Estimates for ideal, clean interfaces

We ran surrogate r2SCAN+rVV10 on fluorite-type PrH2(110) deposited on orthorhombic CoB(210) and found that its work of separation is 2.3 J/m².
We ran surrogate r2SCAN+rVV10 on P-1 CaGe2O5(010) on R-3m KErS2(0001) and found that its work of separation is 0.4 J/m².
When cubic YZn(100) deposited on CsCl-type SmRh(111) is calculated with surrogate r2SCAN+rVV10, the work of separation is 3.3 J/m².
When β-Mo2N(001) deposited on rock-salt ThP(100) is calculated with surrogate r2SCAN+rVV10, the work of separation is 2.7 J/m².